Values estimated by a neural network (not first-principles results)

According to ML-r2SCAN, SrB3O9 in #11 (T = 300 K) has an isotope-pure lattice thermal conductivity (LTC) of 2.0 W/(m K).
At the ML-r2SCAN+U level, Fr2FeF6 in R-3 (at 300 K) shows an isotope-pure lattice thermal conductivity (LTC) of 0.7 W/(m K).
According to ML-r2SCAN+rVV10, WSbAsSe2 in #149 has a directionally averaged lattice thermal conductivity κl at 300 K for a monoisotopic composition (Peierls–Boltzmann equation, r2SCAN) of 15 W/(m K).
According to ML-r2SCAN, Rb7Al7Rh2S17 in #11 has a directionally averaged lattice thermal conductivity κl at 300 K for a monoisotopic composition (Peierls–Boltzmann equation, r2SCAN) of 0.7 W/(m K).
According to ML-r2SCAN, C24H20N4 in #121 has a directionally averaged lattice thermal conductivity κl at 300 K for a monoisotopic composition (Peierls–Boltzmann equation, r2SCAN) of 2.9 W/(m K).
According to ML-r2SCAN+rVV10, Mg26ZnS27 in #216 (T = 300 K) has an isotope-pure lattice thermal conductivity (LTC) of 18 W/(m K).
According to ML-r2SCAN, RbScHBP2O9 in P-1 (at 300 K) has an isotope-pure lattice thermal conductivity (LTC) of 2.1 W/(m K).
According to ML-r2SCAN, CsTlCuO3 in #156 has a directionally averaged lattice thermal conductivity κl at 300 K for a monoisotopic composition (Peierls–Boltzmann equation, r2SCAN) of 2.5 W/(m K).